Predictions of a model fitted to DFT (not calculations):

ML-HSE06 + spin-orbit coupling gives In0.5625Al0.4375As0.9375P0.0625/Hg0.3125Zn0.5Mg0.1875S0.5625Te0.4375 on InP(001) (remark: this method failed a lab check) an electron barrier from In$_{0.5625}$Al$_{0.4375}$As$_{0.9375}$P$_{0.0625}$ into Hg$_{0.3125}$Zn$_{0.5}$Mg$_{0.1875}$S$_{0.5625}$Te$_{0.4375}$ of -0.2 eV.

ML-r2SCAN+rVV10 predicts that orthorhombic SrCaGe(101) covered by cubic KBr(110) (remark: this method failed a lab check) has a work of separation per unit area of 0.5 J m-2.

ML-r2SCAN+rVV10 gives the Si$_2$TeSe$_3$ (011) surface (space group P222$_1$, orthorhombic) an E$_{vac}$ − E$_{VBM}$ of 5.5 eV.

ML-r2SCAN+rVV10 predicts that Fm-3m Na2Se(111) on Pm-3m BaSnO3(100) (remark: this method failed a lab check) has a work of separation per unit area of 1.1 J m-2.

ML-r2SCAN gives Co$_4$Cu (space group I4/m, tetragonal) an average linear thermal expansivity at room temperature of 12 ppm/°C.

ML-r2SCAN gives a neutral Ge vacancy in BaSc2Ge3O10 (space group P21/m) (Ge-rich) a formation energy E$_f$ of 8.8 eV.

ML-r2SCAN+U+rVV10 predicts that Ni$_3$CoO$_4$ (space group Cmmm, orthorhombic) has a hole effective mass of 1.8 m₀.

ML-r2SCAN+rVV10 predicts that Nb$_3$Co$_3$B$_2$Te$_9$ (space group P-4m2, tetragonal) has a ΔE$_f$ of -0.3 eV atom⁻¹.

ML-HSE06 + spin-orbit coupling predicts that In$_{0.625}$Ga$_{0.375}$As$_{0.75}$Sb$_{0.25}$/Ga$_{0.875}$In$_{0.125}$As, strained to GaAs (001) (remark: this method failed a lab check) has an electron barrier from In$_{0.625}$Ga$_{0.375}$As$_{0.75}$Sb$_{0.25}$ into In$_{0.125}$Ga$_{0.875}$As of 0.2 eV.

ML-HSE06 predicts that the SrAl$_4$O$_7$ (021) surface (space group Pnma, orthorhombic) (from the bulk band edges) has an E$_{vac}$ − E$_{VBM}$ of 8.1 eV.

ML-PBEsol predicts that the Ba$_3$ScZn$_4$ (113) surface (space group P4/mmm, tetragonal) has a specific surface energy of 0.6 J m-2.

ML-r2SCAN predicts that Ca$_2$MgMoH$_6$ (space group Fm-3m, cubic) has a static dielectric constant κ of 18.

ML-r2SCAN+rVV10 predicts that Cs$_3$Rb$_8$Tl$_4$Cl$_{19}$ (space group I4/m, tetragonal) has a conduction-band effective mass of 1.6 m₀.

ML-r2SCAN+rVV10 with HSE06 band edges gives Bi(0001) on top of MgF$_2$(100) an n-type Schottky barrier of 2.3 eV.

ML-r2SCANh gives CdZnGe$_2$P$_4$ (space group I-4, tetragonal) an electronic contribution to the dielectric constant of 10.

ML-r2SCAN gives NbSc/ZrO$_2$, with 4.5 O/nm² at the interface (remark: a learned potential made the glass; this method failed a lab check) an effective work function of 3.5 eV.

ML-BEEF-vdW, on RPBE's structures gives the (111) surface of SnB (space group Cmcm) an adsorption energy ΔE_O calculated with the BEEF-vdW functional of -0.6 eV.

ML-HSE06 predicts that Rb$_8$V$_3$RuO$_{16}$ (space group P2$_1$/c, monoclinic) has an estimated bandgap of 2.4 eV.

ML-r2SCAN gives neutral Vac$_\text{Mo}$ in LiMo$_2$N$_3$ (space group R-3m, rhombohedral) (at the Mo-rich extreme) a formation energy E$_f$ of 4.3 eV.

ML-r2SCAN+rVV10 predicts that ZnNiP$_2$S$_6$ (space group C2, monoclinic) has a conduction-band effective mass of 7 m₀.

ML-r2SCAN predicts that Rb$_2$CdSiO$_4$ (space group P2$_1$, monoclinic) has a conduction-band effective mass of 0.5 m₀.

ML-r2SCAN+U, with HSE06's ε∞ predicts that Pd$_2$ZnF$_6$ (space group P4$_2$/mnm, tetragonal) has a static dielectric constant κ of 5.8.

ML-r2SCAN gives Th$_2$Co$_2$Al (space group Immm, orthorhombic) an estimated bandgap of 0.0 eV.

ML-r2SCAN gives non-crystalline Ga$_{0.82}$Ta$_{0.11}$Hf$_{0.07}$O$_{1.28}$N$_{0.24}$ (remark: a learned potential made the glass) an estimated band gap E$_g$ including band-tail states of 2.9 eV.